monoclinic BiVO4(010)/Al4Sn3O12(100) [P-1] heterojunction, coincidence cell 2; ML-r2SCAN+rVV10 with HSE06 band edges; VBO (BiVO4 − Al4Sn3O12): 0.57 eV
Pnma SrGd2O4(001) on Ama2 Sr2SnS4(010); ML-r2SCAN+rVV10 with HSE06 band edges (remark: 4f levels left out); VBO (SrGd2O4 − Sr2SnS4): -0.55 eV
4H SiC(0001)A/Sb2Te3(0001) heterojunction; ML-r2SCAN+rVV10 with HSE06 band edges; VBO (SiC − Sb2Te3): -1.46 eV
BaZrO3(100)/PbS(100) heterojunction, coincidence cell 2; ML-r2SCAN+rVV10 with HSE06 band edges; VBO (BaZrO3 − PbS): -2.42 eV
NdPO4(001)/InAs(110) heterojunction; ML-r2SCAN+rVV10 with HSE06 band edges (remark: 4f levels left out); VBO (NdPO4 − InAs): -3.66 eV
Immm Rb2PtS2(001) on F-43m GaAs(110); ML-r2SCAN+rVV10 with HSE06 band edges; VBO (Rb2PtS2 − GaAs): 0.83 eV
Tl2PtCl6(110)/K2PtS2(011) heterojunction, coincidence cell 2; ML-r2SCAN+rVV10 with HSE06 band edges; VBO (Tl2PtCl6 − K2PtS2): -1.83 eV
Li2S(111)/BiInO3(100) heterojunction; ML-r2SCAN+rVV10 with HSE06 band edges; VBO (Li2S − BiInO3): 0.68 eV
Si3Ge(110) [diamond structure (100)]/ScF3(100) heterojunction; ML-r2SCAN+rVV10 with HSE06 band edges; VBO (Si3Ge − ScF3): 6.49 eV
RbO(001)/BaSnO3(110) heterojunction, coincidence cell 2; ML-r2SCAN+rVV10 with HSE06 band edges; VBO (RbO − BaSnO3): 2.35 eV
InGaSb2(001) [zincblende (100)]/SrS(100) heterojunction; ML-r2SCAN+rVV10 with HSE06 band edges; VBO (InGaSb2 − SrS): 2.40 eV
Bi2O2S(110)/Ba3P4(010) heterojunction; ML-r2SCAN+rVV10 with HSE06 band edges; VBO (Bi2O2S − Ba3P4): -1.28 eV
Cmcm InBr(010) on P-3m1 CaMg2Bi2(10-11); ML-r2SCAN+rVV10 with HSE06 band edges; VBO (InBr − CaMg2Bi2): -1.32 eV
Pnma SrCO3(001) on F-43m BN(110); ML-r2SCAN+rVV10 with HSE06 band edges; VBO (SrCO3 − BN): -0.79 eV
FeBO3(10-14)/BaMg2Sb2(10-11) heterojunction; ML-r2SCAN+rVV10 with HSE06 band edges; VBO (FeBO3 − BaMg2Sb2): -3.15 eV
CuCrO2(11-20)/ZnAl2O4(111) heterojunction; ML-r2SCAN+rVV10 with HSE06 band edges; VBO (CuCrO2 − ZnAl2O4): 1.60 eV
RbLaS2(10-11)/ZnSe(110) heterojunction; ML-r2SCAN+rVV10 with HSE06 band edges; VBO (RbLaS2 − ZnSe): -0.39 eV
AlN(10-10)/SnO(001) heterojunction; ML-r2SCAN+rVV10 with HSE06 band edges; VBO (AlN − SnO): -2.12 eV
Pmn21 Cu2HgSiSe4(010) on P-3m1 CaMg2Bi2(10-11); ML-r2SCAN+rVV10 with HSE06 band edges; VBO (Cu2HgSiSe4 − CaMg2Bi2): -1.60 eV
VFeSb(110)/CaIn2P2(0001) heterojunction, coincidence cell 2; ML-r2SCAN+rVV10 with HSE06 band edges; VBO (VFeSb − CaIn2P2): -0.54 eV
ZnPdF6(01-12)/PdF4(100) heterojunction; ML-r2SCAN+rVV10 with HSE06 band edges; VBO (ZnPdF6 − PdF4): -0.77 eV
AgTaF6(110)/AlTaO4(001) heterojunction; ML-r2SCAN+rVV10 with HSE06 band edges; VBO (AgTaF6 − AlTaO4): 0.48 eV
LiCl(100)/Rb2SnCl6(111) heterojunction; ML-r2SCAN+rVV10 with HSE06 band edges; VBO (LiCl − Rb2SnCl6): 0.24 eV
GaP(110)/DyNiSb(110) heterojunction; ML-r2SCAN+rVV10 with HSE06 band edges (remark: 4f levels left out); VBO (GaP − DyNiSb): -0.70 eV
KH(100)/cubic HfO2(110) heterojunction; ML-r2SCAN+rVV10 with HSE06 band edges; VBO (KH − HfO2): 0.28 eV
LiAlGe(110)/K2HgO2(001) heterojunction; ML-r2SCAN+rVV10 with HSE06 band edges; VBO (LiAlGe − K2HgO2): 1.25 eV
NaCl(100)/Bi2Se3(0001) heterojunction; ML-r2SCAN+rVV10 with HSE06 band edges; VBO (NaCl − Bi2Se3): -1.80 eV
6H SiC(0001)B/CaF2(111) heterojunction; ML-r2SCAN+rVV10 with HSE06 band edges; VBO (SiC − CaF2): 4.98 eV
CaMg2Bi2(0001)/Ba3As2O8(01-15) heterojunction; ML-r2SCAN+rVV10 with HSE06 band edges; VBO (CaMg2Bi2 − Ba3As2O8): 5.23 eV
BaSb2O6(10-11)/cubic GaN(110) heterojunction, coincidence cell 2; ML-r2SCAN+rVV10 with HSE06 band edges; VBO (BaSb2O6 − GaN): -2.26 eV
PtAs2(100)/Cs2PtCl6(111) heterojunction; ML-r2SCAN+rVV10 with HSE06 band edges; VBO (PtAs2 − Cs2PtCl6): 1.98 eV
RbErO2(0001)/NiCl2(0001) heterojunction; ML-r2SCAN+rVV10 with HSE06 band edges (remark: 4f levels left out); VBO (RbErO2 − NiCl2): 2.44 eV